Machine-learning estimates, not calculations

formula & method & remark & work of separation [J/m²] \\
\hline
Fe(100) on top of Ta(100) & surrogate r2SCAN+rVV10 & - & 4.3 \\
ZrTe(11$\bar{2}$0) on top of Rb$_{2}$O(110) & surrogate r2SCAN+rVV10 & this method failed a lab check: work of separation & 1.5 \\
Ta$_{2}$Si(112) on top of Pd$_{13}$Te$_{3}$(111) & surrogate r2SCAN+rVV10 & - & 4.8 \\
CoSi(110) on top of HfW$_{2}$(110) & surrogate r2SCAN+rVV10 & - & 4.9 \\
interface between Rh(001) and HfN(110) & surrogate r2SCAN+rVV10 & this method has passed no lab check, and failed one on pairs that react & 5 \\
Hf(0001) on TiSi2(010) (C49 structure) & surrogate r2SCAN+rVV10 & this method has passed no lab check, and failed one on pairs that react & 3.9 \\
P4/mbm Nb3B2(100) on Fm-3m NaBr(110) & surrogate r2SCAN+rVV10 & this method failed a lab check: work of separation & 1 \\
Ni$_{3}$Sn$_{4}$(001) on top of Sr$_{3}$P$_{4}$(100) & surrogate r2SCAN+rVV10 & this method failed a lab check: work of separation & 1.3 \\
VN(100) on top of WSe$_{2}$(0001) & surrogate r2SCAN+rVV10 & this method failed a lab check: work of separation & 0.6 \\
interface between Ce(111) and LaAlO$_{3}$(11$\bar{2}$0) & surrogate r2SCAN+rVV10 & this method failed a lab check: a work of adhesion's change between two substrates & 1.9 \\
I4/mmm La2O2Te(101) on P42/mnm ZnF2(110) & surrogate r2SCAN+rVV10 & - & 0.8 \\
I4/mcm Zr2Ni(211) on P-3m1 CaZn2P2(0001) & surrogate r2SCAN+rVV10 & this method failed a lab check: work of separation & 2.8 \\
Pm-3m VIr3(111) on P-62m Pd2Si(11-21) & surrogate r2SCAN+rVV10 & - & 4.2 \\
Ti$_{6}$O(0001) on top of BaAg$_{5}$(0001) & surrogate r2SCAN+rVV10 & - & 3.1 \\
interface between Pd(001) and LaPO$_{4}$(010) & surrogate r2SCAN+rVV10 & this method failed a lab check: a work of adhesion's change between two substrates & 0.8 \\
cubic GaN(111)B on top of ZrSe$_{2}$(0001) & surrogate r2SCAN+rVV10 & - & 0.6 \\
ZnSnP$_{2}$(100) on top of orthorhombic BaTiO$_{3}$(100) & surrogate r2SCAN+rVV10 & - & 0.6 \\
Cmcm ScSi(111) on Pm-3n Mo3Si(110) & surrogate r2SCAN+rVV10 & - & 3.4 \\
TaS$_{3}$(10$\bar{1}$) on top of NbP(103) & surrogate r2SCAN+rVV10 & - & 0.5 \\
TaAs(103) on top of Rh(100) & surrogate r2SCAN+rVV10 & - & 3.8 \\
Nb$_{3}$Sn(100) on top of CaHCl(001) & surrogate r2SCAN+rVV10 & this method failed a lab check: work of separation & 0.5 \\
Pm-3m HoHg(100) on I-42m Zr3GeO8(101) & surrogate r2SCAN+rVV10 & this method failed a lab check: work of separation & 2.8 \\
In(101) on top of CuAu$_{3}$(110) & surrogate r2SCAN+rVV10 & - & 2.2 \\
Pbam Ru5Si3(100) on Pm-3m SrTiO3(100) & surrogate r2SCAN+rVV10 & this method failed a lab check: work of separation & 1.9 \\